Surrogate-model predictions

Q: What does estimated r2SCAN+rVV10 give for Pm-3m PaIr3(100) on Pm-3m ThTe(110)?
A: The W_sep is 3.75 J m⁻².

Task: estimate the estimated r2SCAN+rVV10 result for LaMg (111) (Pm3̄m) on top of BaMoO₃ (111) (Pm3̄m).
Answer: W_sep 3.08 J m⁻²

Q: What does estimated r2SCAN+rVV10 give for LaGa₂ (101̄2) (P6/mmm) on top of ZnSe (110) (F4̄3m) (remark: this method failed a lab check: work of separation)?
A: The W_sep is 1.14 J m⁻².

Task: estimate the estimated r2SCAN+rVV10 result for Al (111) on a N-terminated TaN (112̄1) (ε-TaN type) substrate (remark: this method has passed no lab check, and failed one on pairs that react).
Answer: W_sep 2.41 J m⁻²

Q: What does estimated r2SCAN+rVV10 give for Mg₂GeO₄ (110) (Fd3̄m) on top of LaLuO₃ (001) (Pnma)?
A: The W_sep is 2.83 J m⁻².

Q: What does estimated r2SCAN+rVV10 give for Sb (0001) (R3̄m) on top of K₃AuO (110) (Pm3̄m) (remark: this method failed a lab check: work of separation)?
A: The W_sep is 0.29 J m⁻².

Task: estimate the estimated r2SCAN+rVV10 result for LaRh (001) (Cmcm) on top of IrO₂ (100) (P4₂/mnm).
Answer: W_sep 3.5 J m⁻²

Task: estimate the estimated r2SCAN+rVV10 result for TiAlN₂ (001) (P4/mmm) [rock salt (100)] on top of BaZrO₃ (100) (Pm3̄m) (remark: this method failed a lab check: work of separation).
Answer: W_sep 3.04 J m⁻²

Q: What does estimated r2SCAN+rVV10 give for ThP (100) (Fm3̄m) on top of WSi₂ (101) (I4/mmm)?
A: The W_sep is 2.23 J m⁻².

Q: What does estimated r2SCAN+rVV10 give for Ir₄Si₅ (001) (P2₁/m) on top of MoO₃ (100) (Pnma) (remark: this method failed a lab check: work of separation)?
A: The W_sep is 1.97 J m⁻².

Task: estimate the estimated r2SCAN+rVV10 result for Pm-3m CuAu3(111) on P63/mmc PdTe(0001).
Answer: W_sep 1.92 J m⁻²

Q: What does estimated r2SCAN+rVV10 give for Im-3m Na(110) on Pnma AlO2H(100) (remark: this method failed a lab check: work of separation)?
A: The W_sep is 0.42 J m⁻².

Task: estimate the estimated r2SCAN+rVV10 result for P63/mcm Zr5Ge3(10-10) on Pm-3m ScRh3(110).
Answer: W_sep 4.85 J m⁻²

Q: What does estimated r2SCAN+rVV10 give for R-3 YI3(0001) on P-3m1 Tm2O2S(0001)?
A: The W_sep is 0.27 J m⁻².

Q: What does estimated r2SCAN+rVV10 give for SnO₂ (101) (P4₂/mnm) on top of RbHoSe₂ (101̄4) (R3̄m)?
A: The W_sep is 0.95 J m⁻².

Q: What does estimated r2SCAN+rVV10 give for SrN₂O₆ (110) (Pa3̄) on top of Rb₂Se (110) (Fm3̄m)?
A: The W_sep is 0.54 J m⁻².

Q: What does estimated r2SCAN+rVV10 give for TiGe₂ (010) (Fddd) on top of Mg₂Si (111) (Fm3̄m) (remark: this method failed a lab check: work of separation)?
A: The W_sep is 1.03 J m⁻².

Q: What does estimated r2SCAN+rVV10 give for SrGa₄ (112) (I4/mmm) on top of RuTe₂ (100) (Pa3̄) (remark: this method failed a lab check: work of separation)?
A: The W_sep is 1.44 J m⁻².

Task: estimate the estimated r2SCAN+rVV10 result for CaZrO₃ (100) (Pnma) on top of Na₂PtO₂ (010) (Immm).
Answer: W_sep 1.13 J m⁻²

Task: estimate the estimated r2SCAN+rVV10 result for Ni₃B (011) (Pnma) on top of ZrMo₂ (110) (Fd3̄m).
Answer: W_sep 5.71 J m⁻²

Task: estimate the estimated r2SCAN+rVV10 result for MoC (101̄0) (P6̄m2) on top of MnAs (101̄0) (P6₃/mmc).
Answer: W_sep 2.31 J m⁻²

Task: estimate the estimated r2SCAN+rVV10 result for MgO (100) (Fm3̄m) on top of NaHoS₂ (101̄4) (R3̄m).
Answer: W_sep 0.48 J m⁻²

Task: estimate the estimated r2SCAN+rVV10 result for LiTa₃O₈ (110) (C2/c) on top of Sr₃BiN (110) (Pm3̄m).
Answer: W_sep 1.23 J m⁻²

Task: estimate the estimated r2SCAN+rVV10 result for Sb₂Te₃ (0001) (R3̄m) on top of As₂S₃ (010) (P2₁/c).
Answer: W_sep 0.24 J m⁻²